Estimated by a model fitted to DFT

| compound | method | remark | work of separation [J/m²] |
|---|---|---|---|
| ScAl₃ (110) [Pm3̄m]/YGe₃ (010) [Cmcm] stack | surrogate r²SCAN+rVV10 | - | 2.65 |
| Sr₂Nb₅O₉ (001) [P4/mmm]/Y₃Ge₅ (001) [Fdd2] stack | surrogate r²SCAN+rVV10 | - | 1.25 |
| LiPd (101̄1) [P6̄m2]/Lu (101̄1) [P6₃/mmc] stack | surrogate r²SCAN+rVV10 | - | 2.86 |
| Mg (0001) [P6₃/mmc]/ZrB₁₂ (111) [Fm3̄m] stack | surrogate r²SCAN+rVV10 | - | 4.11 |
| ScAlN₂ (110) [Pmc2₁] [wurtzite (10-10)]/NdOCl (001) [P4/nmm] stack | surrogate r²SCAN+rVV10 | - | 0.52 |
| Ir (111) [Fm3̄m]/TiIr₃ (110) [Pm3̄m] stack | surrogate r²SCAN+rVV10 | - | 5.01 |
| Immm Sr2PdO3(001) on R-3m NaYS2(0001) | surrogate r²SCAN+rVV10 | - | 0.76 |
| BaAg₅ (0001) [P6/mmm]/Pt (110) [Fm3̄m] stack | surrogate r²SCAN+rVV10 | - | 3.23 |
| Cu₃TaS₄ (110) [P4̄3m]/YScO₃ (100) [Pnma] stack | surrogate r²SCAN+rVV10 | - | 1.11 |
| TaC (100) [Fm3̄m]/Rb₂PtS₂ (001) [Immm] stack | surrogate r²SCAN+rVV10 | this method failed a lab check: work of separation | 0.43 |
| Fe (110) [Im3̄m]/ZrRh₃ (100) [Pm3̄m] stack | surrogate r²SCAN+rVV10 | - | 4.49 |
| Cmcm CaAg(010) on Im-3m Ta(110) | surrogate r²SCAN+rVV10 | - | 2.08 |